## triclinic CaMgCu$_{5}$Si$_{4}$O$_{13}$ (space group P1, No. 1), migration of the Ca vacancy, ion charge: 2, path: the easiest
ML-HSE06 on a learned potential's paths results
E$_{m}$: 1.66 eV

## B3 calcium sulphide, Ca$_{\mathrm{i}}$ diffusion, ion charge: 2, path: the easiest
ML-r2SCAN on a learned potential's paths results
E$_{m}$: 0.81 eV